{"compound": "orthorhombic calcium bromide (010) on a cubic germanium(110) substrate, fit 2", "method": "ML-r2SCAN+rVV10", "remark": "this method failed a lab check", "W_sep [J m⁻²]": 0.45}
{"compound": "PtIrSr4", "space_group": "C2/c", "method": "ML-r2SCAN", "estimated electronic band gap [eV]": 0.00}
{"compound": "Rh2Pd2KO8", "space_group": "Cmcm", "method": "ML-r2SCAN", "ΔHf [eV per atom]": -0.91}
{"compound": "ZnO", "space_group": "Fm-3m", "system": "Zn_i diffusion, ion charge: 2, path: the easiest", "method": "ML-HSE06 on a learned potential's paths", "E_mig [eV]": 0.23}
{"compound": "zircon gadolinium vanadate (100) with a 3C-Ag(110) overlayer", "method": "ML-r2SCAN+rVV10 with HSE06 band edges", "remark": "this method failed a lab check; 4f levels left out", "Ec − EF at the interface [eV]": 0.37}
{"compound": "Ba2NbN3", "space_group": "C2/c", "system": "interstitial Ba, in the growth that favours it most", "method": "ML-r2SCAN with HSE06 band edges", "remark": "further charges may be stable", "formation energy (EF = Eg/2) [eV]": 1.86}
{"compound": "amorphous In–Si–Ga–O (32.7 at.% In, 5.1 at.% Si, 1.2 at.% Ga and 61 at.% O)", "method": "ML-r2SCAN+rVV10", "remark": "a learned potential made the glass", "density (d) [g/cm³]": 6.30}
{"compound": "Au12Al2Ti12Hf", "space_group": "Amm2", "method": "ML-r2SCAN+rVV10", "incompressibility [GPa]": 152}
{"compound": "TaZnCuNi", "space_group": "F-43m", "system": "(110) surface plane", "method": "ML-r2SCAN", "hydrogen adsorption energy calculated with the r²SCAN functional [eV]": -0.98}
{"compound": "trigonal lanthanum oxysulfide (0001) on a rhombohedral lanthanum aluminate (01-12) substrate", "method": "ML-r2SCAN+rVV10", "remark": "this method failed a lab check", "W_sep [J m⁻²]": 1.28}
{"compound": "Sr2CuP2O8", "space_group": "C2/m", "system": "(001) surface plane, from the bulk band edges", "method": "ML-r2SCAN", "ionization potential (IP) [eV]": 6.17}
{"compound": "CaAg on AlGaN2(000-1)", "method": "ML-r2SCAN with HSE06 band edges", "remark": "this method failed a lab check", "Ec − EF at the interface [eV]": 1.98}
{"compound": "Ca2Rh3PtSb4", "space_group": "P-4m2", "system": "(112) surface", "method": "ML-r2SCAN", "E_surf [J m⁻²]": 0.79}
{"compound": "Fm-3m NbN(100) on Fddd Sc2S3(001)", "method": "ML-r2SCAN+rVV10 with HSE06 band edges", "remark": "this method failed a lab check", "Ec − EF at the interface [eV]": 0.22}
{"compound": "interface of lanthanum scandate with BaZrxTi1−xO3 (x = 0.75), coherently strained to (001)-oriented NdScO3", "method": "an ML model of a dielectric-dependent hybrid + spin-orbit coupling", "remark": "this method failed a lab check", "Ev(LaScO3) - Ev(BaZr0.75Ti0.25O3) [eV]": 0.21}
{"compound": "K2ThS3", "space_group": "C2/m", "method": "an ML model of an optimally tuned hybrid with spin-orbit coupling", "estimated electronic band gap [eV]": 4.71}
{"compound": "Ta2SrSb2O9", "space_group": "Fmm2", "system": "(100) surface plane", "method": "ML-r2SCAN", "E_surf [J m⁻²]": 0.85}
{"compound": "PdK2Se2", "space_group": "Immm", "method": "ML-TASK", "estimated electronic band gap [eV]": 1.44}
{"compound": "amorphous GeSiS (atomic ratio Ge:Si:S = 23:6:71)", "method": "an ML model of a learned potential", "mass per unit volume [g/cm³]": 2.14}
{"compound": "Pt3CdO7", "space_group": "R-3", "system": "(0001) surface plane", "method": "ML-r2SCAN", "ionization potential (IP) [eV]": 5.84}
{"compound": "orthorhombic inverse perovskite Sr3SiO(001) on a cubic SiGe(110) substrate", "method": "ML-r2SCAN+rVV10", "remark": "this method failed a lab check", "W_sep [J m⁻²]": 1.67}
{"compound": "face-centered cubic rhodium(110) on an orthorhombic RbO(013) substrate, fit 3", "method": "ML-r2SCAN+rVV10", "remark": "this method failed a lab check", "W_sep [J m⁻²]": 0.75}
{"compound": "WK2O4", "space_group": "Pnma", "method": "ML-r2SCAN", "static εr": 6.32}
{"compound": "SiTeO5", "space_group": "Pnma", "method": "ML-r2SCAN and r2SCAN+rVV10", "static εr": 7.1}
{"compound": "LaAlNiO4", "space_group": "Pnma", "system": "neutral missing oxygen atom (V_O), μ_O at the O-rich limit", "method": "ML-r2SCAN+U", "ΔEf [eV]": 5.88}
{"compound": "Ir3Ga21LaSr6", "space_group": "P-4m2", "method": "ML-r2SCAN", "incompressibility [GPa]": 68}
{"compound": "Bi4Ag2Ti20Sb", "space_group": "I4/m", "method": "ML-r2SCAN", "elastic shear modulus [GPa]": 51}
{"compound": "Mg3Si4O10(OH)2 homobilayer", "method": "ML-r2SCAN+rVV10", "remark": "this method failed a lab check", "work of separation W_sep [J m⁻²]": 0.247}
{"compound": "Gd3IrO6", "space_group": "R-3", "method": "ML-r2SCAN", "effective mass of a hole (m*h) [m_e]": 6.4}
{"compound": "amorphous Ca77Sn23 oxide", "method": "ML-r2SCAN+rVV10", "remark": "a learned potential made the glass", "per-atom formation energy [eV per atom]": -2.70}
{"compound": "aluminum(110)–1L bismuth oxybromide interface", "method": "ML-r2SCAN+rVV10 with HSE06 band edges", "remark": "this method failed a lab check", "Ec − EF at the interface [eV]": -0.51}
{"compound": "MoNi2Co6Ga8Rb", "space_group": "P-42m", "method": "ML-r2SCAN", "ΔHf [eV per atom]": -0.16}